* Zr₄AuC₃ (No. 194): ML-r²SCAN interband ε2 at 1.25 eV 26
* Zn3V2O8 (R-3m): ML-HSE estimated direct gap Eg,dir with spin-orbit coupling included 4.5 eV
* HfCaNb₄ (No. 216): ML-r²SCAN R(450 nm) 60 %
* Co₅Ag₆Ge (No. 65): ML-r²SCAN R(450 nm) 56 %
* Mn2(CN2)O2 (C2/m): ML-r2SCAN+rVV10 volume magnetization μ0M 0.00 T
* Rb₄Pr₅Zn₂C₂Br₁₇ (No. 160): ML-r2SCAN+rVV10 shifted to the HSE06 gap direct-transition absorption coefficient α(589 nm) 0 per μm
* HoLuMg₄AsPO₁₂ (No. 2), at 300 K: ML-r²SCAN median speed of heat-carrying phonons 3.1 km/s
* ZrMoN (No. 129): ML-r²SCAN Pugh's ratio B/G 1.7
* ordered K₀.₅Li₁.₅Se (No. 12): ML-r2SCAN shifted to the HSE06 gap long-wavelength index of refraction 2.0
* NiMn₂Al (No. 194): ML-r²SCAN reflectivity at the dip 46 %
* Sr₅Ca₂Nb₃O₁₅ (No. 87): ML-r²SCAN E_coh 6.1 eV atom⁻¹
* Ni₃Y₃(BO₃)₅ (No. 186): ML-r²SCAN max. longitudinal piezo coefficient e 0.3 C m⁻²
* Ba₂ZnSe₃ (No. 62), at 300 K: ML-r2SCAN+rVV10 frequency at which the normalised accumulated lattice thermal conductivity reaches 90% 94 cm-1
* Mg₅Ga₂ (pentamagnesium digallide) (No. 72): ML-r²SCAN volume-normalized absorption cross section of a small nanosphere in water (400–700 nm) 7.5 μm²/μm³
* Ho₂Zn(SeO₄)₂(WO₃)₂ (No. 2): ML-r²SCAN density of states effective mass of holes 7 m_0
* YAgP₂Se₆ (No. 1): ML-r2SCAN+rVV10 shifted to the HSE06 gap direct absorption edge (α = 1 μm⁻¹) 2.6 eV
* PbGeF6 (R-3): ML-r²SCAN mean LO phonon frequency ωLO 35 meV
* Gd₁₅Cr₁₆InO₄₈ (No. 146): ML-HSE maximum local magnetic moment 7 μB
* B₁₀H₁₀Na₂Se₈S₂ (No. 14): ML-r2SCAN+rVV10 shifted to the HSE06 gap direct-transition absorption coefficient α(589 nm) 0 per μm
* RhGa₃S₆ (No. 11): ML-r2SCAN and r2SCAN+rVV10 ionic contribution to the dielectric constant 3.6
* K₆Ti₁₇AlVO₄₀ (No. 18): ML-r2SCAN+U shifted to the HSE06 gap direct-transition absorption coefficient α(589 nm) 0 per μm
* Ca₄Mg(SiN₂)₄F₂ (No. 14): ML-r2SCAN shifted to the HSE06 gap Vd 36
* LaNb₂N₄ (No. 63): ML-r²SCAN volume-normalized absorption cross section of a small nanosphere in water (700–1350 nm) 5.0 μm²/μm³
* Cs₂O (cesium oxide) (No. 166): ML-r2SCAN+rVV10 bandgap calculated with spin–orbit coupling (SOC) 1.6 eV
* Y₁₀Mo₁₀C₉O₆ (No. 12): ML-r²SCAN ε2 at 633 nm 13
* La₈SnTe₂ (No. 6): ML-r²SCAN R(450 nm) 48 %
* Hf₂In₃ (No. 12): ML-r²SCAN volume-normalized absorption cross section of a small nanosphere in water (700–1350 nm) 4.6 μm²/μm³
* MgTiGeO₅ (No. 15): ML-r²SCAN θD 575 K
* PrMn4Ni4Au9 (P3m1): ML-r²SCAN ε2 at 633 nm 20
* Na₂GeSi₂O₇ (No. 2): ML-r²SCAN lattice vibrational free energy at 1000 K -176 meV atom⁻¹
* Mn₂CoReIrO₈ (No. 141): ML-r2SCAN+U mh* (ab plane) 2.6 m_0
* P₁₃H₁₁ClO₃ (No. 4): ML-r2SCAN+rVV10 shifted to the HSE06 gap ideal solar conversion efficiency of a 0.5 micron thick PV cell without phonon-assisted absorption 4 %